Formula  Space group  Case  Theory  Remark  Result
orthorhombic Sr₂PdO₃(001) with a cubic NaBr(110) overlayer  -  -  ML-r²SCAN+rVV10  this method failed a lab check  ideal work of separation (W_sep) 0.49 J m⁻²
rhombohedral zinc titanium oxide ZnTiO₃  R-3  substitutional vanadium on the titanium site  ML-r²SCAN with HSE06 band edges  further charges may be stable  ε(+1/0) − Ev 2.73 eV
amorphous W61In20H19 at 2.452 g/cm³  -  -  ML-r²SCAN+rVV10  a learned potential made the glass  tensile modulus 175 GPa
triclinic Na₂Te₂O₇(1 -1 0) surface  P-1  from the bulk band edges  ML-HSE06  -  ionization potential 8.17 eV
orthorhombic calcium palladium arsenide Ca₂PdAs(2 2 1) surface  Cmcm  -  ML-r²SCAN  -  surface energy 0.73 J m⁻²
orthorhombic intermetallic K₃Rb₈NaAu₈  Pmm2  -  ML-r²SCAN  -  ΔEf -0.26 eV/atom
tetragonal calcium copper sulfide CaCu₂S₂  I4₁/amd  copper-site vacancy, growth conditions giving the lowest defect formation energy  ML-r²SCAN with HSE06 band edges  further charges may be stable  formation energy with the Fermi level at midgap 0.09 eV
monoclinic AuAsO₄  C2/c  substitutional chlorine on the oxygen site  ML-r²SCAN with HSE06 band edges  further charges may be stable  acceptor ionization energy (0/-1) 3.14 eV